Machine-learning estimates, not calculations

At the surrogate r²SCAN+rVV10 level, P63mc MgTe(11-20) on I4/mmm Sr2ZnN2(001) shows a W_sep of 0.89 J/m2. According to surrogate r²SCAN+rVV10, Fm3̄m TaC(100) deposited on P3̄m1 BaMg₂As₂(0001) (remark: this method failed a lab check: work of separation) has a W_sep of 0.94 J/m2. At the surrogate r²SCAN+rVV10 level, I4̄2d AgAlSe₂(101) deposited on Fm3̄m MnO(100) shows a W_sep of 0.98 J/m2. According to surrogate r²SCAN+rVV10, P3̄m1 Co₂AlSi₂(112̄0) deposited on Pm3̄m SrTiO₃(110) (remark: this method failed a lab check: work of separation) has a W_sep of 1.33 J/m2.